# Output of a DFT surrogate for known or invented materials (not first-principles results)

La2V2Ag3 (Cmcm) by ML-DFT (r2SCAN) => ρ0λ product 29 ×10⁻¹⁶ Ω m²
Ti8BeFeMo7Ru (R-3m, #166) by ML-DFT (r2SCAN) => ρ0λ product 12 ×10⁻¹⁶ Ω m²
Ca3La9In16Pt8 (Pmmn, #59) by ML-DFT (r2SCAN) => ρ0λ product 37 ×10⁻¹⁶ Ω m²
CuCeZn2 (P2/m, #10) by ML-DFT (r2SCAN) => ρ0λ product 19 ×10⁻¹⁶ Ω m²
Sc6V6ZnAgPd4 (P-31m) by ML-DFT (r2SCAN) => ρ0λ product 28 ×10⁻¹⁶ Ω m²
Hf19NbC19 (Amm2, #38) by ML-DFT (r2SCAN) => ρ0λ product 28 ×10⁻¹⁶ Ω m²
Sc8Fe2Au (C2/m, #12) by ML-DFT (r2SCAN) => ρ0λ product 40 ×10⁻¹⁶ Ω m²
Th2IrAg (P21/m, #11) by ML-DFT (r2SCAN) => ρ0λ product 18 ×10⁻¹⁶ Ω m²
Ba2TbOsSb6 (Fm-3m) by ML-DFT (r2SCAN) => ρ0λ product 28 ×10⁻¹⁶ Ω m²
Hf4CoP (P4/mcc, #124) by ML-DFT (r2SCAN) => ρ0λ product 17 ×10⁻¹⁶ Ω m²
Ir2Ni3Rh (C2/m, #12) by ML-DFT (r2SCAN) => ρ0λ product 8 ×10⁻¹⁶ Ω m²
Zr2FeIr3 (R-3m, #166) by ML-DFT (r2SCAN) => ρ0λ product 15 ×10⁻¹⁶ Ω m²
Ti2Co2Pt (Cmcm) by ML-DFT (r2SCAN) => ρ0λ product 18 ×10⁻¹⁶ Ω m²
Ca3Mg8 (C2/m, #12) by ML-DFT (r2SCAN) => ρ0λ product 16 ×10⁻¹⁶ Ω m²
Ta2WRh (Cmmm, #65) by ML-DFT (r2SCAN) => ρ0λ product 10 ×10⁻¹⁶ Ω m²
Sr2W3CuGe4 (P-4m2, #115) by ML-DFT (r2SCAN) => ρ0λ product 24 ×10⁻¹⁶ Ω m²
NiCaSnSe3 (P21/m) by ML-r²SCAN+rVV10 => ρ0λ product 59 ×10⁻¹⁶ Ω m²
TiRuSc (P-62m, #189) by ML-DFT (r2SCAN) => ρ0λ product 19 ×10⁻¹⁶ Ω m²
Sr3La21Fe16Sn32 (Cm, #8) by ML-DFT (r2SCAN) => ρ0λ product 59 ×10⁻¹⁶ Ω m²
ScPd2InGa2 (P-3m1, #164) by ML-DFT (r2SCAN) => ρ0λ product 11 ×10⁻¹⁶ Ω m²
HfPd9 (C2/m, #12) by ML-DFT (r2SCAN) => ρ0λ product 12 ×10⁻¹⁶ Ω m²
Hf4ZrGa3 (I4/mmm) by ML-DFT (r2SCAN) => ρ0λ product 17 ×10⁻¹⁶ Ω m²
Sr3In2Al2 (Immm) by ML-DFT (r2SCAN) => ρ0λ product 29 ×10⁻¹⁶ Ω m²
Tl3Sn3GeRu2 (F-43m, #216) by ML-DFT (r2SCAN) => ρ0λ product 22 ×10⁻¹⁶ Ω m²
TiMgIn2 (Pc) by ML-DFT (r2SCAN) => ρ0λ product 29 ×10⁻¹⁶ Ω m²
Y2GeSi (Pmc21, #26) by ML-DFT (r2SCAN) => ρ0λ product 20 ×10⁻¹⁶ Ω m²
NiPdPt4 (P4/mmm, #123) by ML-DFT (r2SCAN) => ρ0λ product 6.2 ×10⁻¹⁶ Ω m²
La3HfZn6In2Ag8 (P-4m2, #115) by ML-DFT (r2SCAN) => ρ0λ product 17 ×10⁻¹⁶ Ω m²
HfRhZn11 (C2/m, #12) by ML-DFT (r2SCAN) => ρ0λ product 15 ×10⁻¹⁶ Ω m²
SrCuAgGa2 (I-4m2, #119) by ML-DFT (r2SCAN) => ρ0λ product 12 ×10⁻¹⁶ Ω m²
BaCuSiSb2 (P4/nmm, #129) by ML-r²SCAN+rVV10 => ρ0λ product 26 ×10⁻¹⁶ Ω m²
La2Sb3PdAs4 (P-4m2, #115) by ML-DFT (r2SCAN) => ρ0λ product 24 ×10⁻¹⁶ Ω m²